Output of a DFT surrogate for possibly hypothetical materials (not simulated directly):

| crystal | space group | system | theory | remark | result |
|---|---|---|---|---|---|
| C15H10BrClO | P-1, #2 | - | ML-r2SCAN+rVV10 | - | formation energy 0.0 eV per atom |
| Ga0.9375In0.0625As/In0.375Ga0.625As0.8125Sb0.1875, pseudomorphic on In0.125Al0.875As(001) | - | - | ML-HSE06 + spin-orbit coupling | this method failed a lab check | hole barrier from the first layer into the second -0.4 eV |
| In5Sb3Se3 | Cm | temperature: 300 | ML-r2SCAN+rVV10 | - | mean lattice thermal conductivity with one isotope of each element at 300 K by the Boltzmann equation in r2SCAN 3.1 W/(m K) |
| Na4GeO4 | Cmcm | Sb on Ge's site | ML-HSE06 | further charges may be stable | transition level above valence band (+1/0) 3.4 eV |
| NiSi2(111)/single-layer PdSe2 junction | - | - | ML-r2SCAN+rVV10 | - | unrelaxed work of separation 1.8 J/m² |
| monolayer GaSe on NbSe2 | - | - | ML-r2SCAN+rVV10 with HSE06 band edges | this method failed a lab check | electron barrier 2.2 eV |
| interface between IrRh and amorphous Al2O3 | - | - | ML-r2SCAN | a learned potential made the glass | unrelaxed work of separation 1.4 J/m² |
| V5CrW5Au | C2/m | - | ML-r2SCAN | - | plasma frequency 3.5 eV |
| amorphous Zr45Y36Al19 | - | - | ML-r2SCAN | a learned potential made the glass | density 5.1 g/cm³ |
| Sc3InC | Pm-3m | - | ML-r2SCAN | without LO-TO splitting | highest zone-center phonon frequency 444 cm⁻¹ |
| La0.5Bi0.5LuO3/SrHfO3 on SrTiO3(001) | - | - | an ML model of a dielectric-dependent hybrid + spin-orbit coupling | this method failed a lab check | hole barrier from the first layer into the second 1.5 eV |
| IrOCl | P4/nmm | - | ML-HSE06 | - | hole mass 0.9 m_e |
| bilayer NbMnTe3 | - | - | ML-r2SCAN+rVV10 | this method failed a lab check | work of separation 0.34 J/m² |
| Zn(0001)/single-layer GeSe junction | - | - | ML-r2SCAN+rVV10 with HSE06 band edges | this method failed a lab check | electron barrier 0.8 eV |
| Tl2SrBr4 | C2/m | - | ML-r2SCAN+rVV10 | - | mean electron effective mass 0.6 electron masses |
| Mn2CaO4 | P-1, #2 | manganese vacancy (V_Mn) diffusion, ion charge: 2, path: the easiest | ML-HSE06 on a learned potential's paths | - | migration barrier 1.3 eV |
| Ag3SrGe2 | C2/m, #12 | - | ML-HSE06 with spin-orbit coupling | - | estimated band gap 0.0 eV |
| Al0.625Ga0.375N/In0.1875Al0.8125N on ZnO(0001) | - | - | ML-HSE06 + spin-orbit coupling | this method failed a lab check | hole barrier from the first layer into the second 0.0 eV |
| Ni53Zr14B33 metallic glass | - | - | ML-r2SCAN | a learned potential made the glass | formation energy -0.3 eV/atom |
| W2C | I4/mcm, #140 | - | ML-PBEsol | - | shear modulus 176 GPa |
| Sr3N2 | Pbcn | - | ML-r2SCAN | - | electronic permittivity by r2SCAN 6.6 |
| In3CdPSe4(22-1) slab | P1, #1 | - | ML-r2SCAN | - | surface energy 0.5 J/m² |
| Mn2GaO4 | Imma | at 300 K | ML-r2SCAN+U | - | isotopically pure lattice thermal conductivity 14 W/(m K) |
| Tc impurity in Al at T = 750 K | - | - | ML-r2SCAN | - | free energy of segregation to grain boundaries -0.3 eV |
| Fe7CuSi4O16 | Cm, #8 | - | ML-r2SCAN+U | - | bulk modulus 145 GPa |
| interface between ScRh3 and β-Ga2O3(-201) | - | - | ML-r2SCAN with HSE06 band edges | this method failed a lab check | electron barrier -0.1 eV |
| Al2CS | P-4m2, #115 | hydrogen interstitial (H_i) | ML-r2SCAN with HSE06 band edges | further charges may be stable | transition level above valence band (+1/0) 1.1 eV |
| GaAs0.1875Sb0.8125/InAs0.125P0.5625Sb0.3125 on GaSb(001) | - | - | ML-HSE06 + spin-orbit coupling | this method failed a lab check | hole barrier from the first layer into the second 0.4 eV |
| CoCaGe | I4_1md, #109 | - | ML-r2SCAN | - | shear modulus 35 GPa |
| amorphous Ga0.9Zn0.1O1.45–GaN interface | - | - | ML-r2SCAN with hybrid band edges | a learned potential made the glass; this method failed a lab check | electron barrier 0.3 eV |
| ScAlZn3Sn3O12 | P3 | - | ML-r2SCAN | - | static dielectric constant 15 |
| amorphous Al0.7Si0.3O1.2N0.3–GaN interface | - | - | ML-r2SCAN with hybrid band edges | a learned potential made the glass; this method failed a lab check | electron barrier 2.8 eV |